formula; space group; case; theory; remark; result
CaMgTi3C2O3; R3m, No. 160; (0001)-oriented surface; ML-r²SCAN; -; γ_surf 1.51 J/m²
monolayer α-In2Se3 (tetrahedral In down) on TiTe2; -; -; ML-r2SCAN+rVV10 with HSE06 band edges; this method failed a lab check; E_c − E_F at the interface 1.00 eV
cubic SrZrO3(100) covered by cubic TiW(100) [bcc (100)]; -; -; ML-r2SCAN+rVV10; this method failed a lab check; work of interfacial separation 2.28 J/m²
Tl(0001) on Ca-ended CaSnO3(010) (orthorhombic perovskite structure); -; -; ML-r2SCAN+rVV10; this method failed a lab check; work of separation (WoS) 0.57 J/m²
PdSn/ZnSe(110) interface; -; -; ML-r2SCAN with HSE06 band edges; this method failed a lab check; E_c − E_F at the interface 1.07 eV
SrUO4; P2_1, No. 4; (001)-oriented surface; an ML model of the study of adsorption in HSE06 (starting from r2SCAN's structures); -; NH3 adsorption energy (HSE06) -0.96 eV
MgRuO4; P2/c, No. 13; (010)-oriented surface; ML-r²SCAN; -; WF 6.12 eV
Zr2Rh on Ga2AsSb(001); -; -; ML-r2SCAN with HSE06 band edges; this method failed a lab check; E_c − E_F at the interface -0.01 eV
EuSi2/Ga2AsP(001) interface; -; -; ML-r2SCAN with HSE06 band edges; this method failed a lab check; E_c − E_F at the interface 0.96 eV
V2In7N; R-3m; (0001) surface; ML-PBEsol; -; γ_surf 0.43 J/m²
MnSi2O6; P-1, No. 2; -; ML-r2SCAN+U; without LO-TO splitting; ω_max(Γ) 1114 1/cm
largely disordered InTi on amorphous HfO2; -; -; ML-r²SCAN; a learned potential made the glass; work per unit area to separate the interface without relaxation 2.43 J/m²
Ag(111) in contact with BeO(11−20) (wurtzite type); -; -; ML-r2SCAN+rVV10; this method failed a lab check; work of separation (WoS) 0.51 J/m²
UHfTa2C4; R3m, No. 160; C–U antisite pair, charge: 0; ML-r²SCAN; -; antisite pair formation energy (nearby sites) 11.54 eV
ZrCd2As2; P6_3/mmc, No. 194; -; ML-r2SCAN+rVV10; -; formation energy -0.48 eV/atom
CrPtF6; P-1, No. 2; -; ML-HSE06; -; clamped-ion dielectric permittivity ε(∞) 3.22